Rough figures, taken from calculations and perturbed at random

Q: What does approximate DFT-HSE06 give for In substituting for Hf adjacent to Sn substituting for Hf in monoclinic hafnium oxide (remark: the host may rearrange around In_Hf–Sn_Hf(+1))?
A: The (0/+1) level relative to the valence band maximum is 0.74 eV.

Q: What does approximate DFT-HSE06 give for Mg substituting for Si adjacent to Sc substituting for Si in 4H-silicon carbide?
A: The (0/+1) level relative to the valence band maximum is 0.68 eV.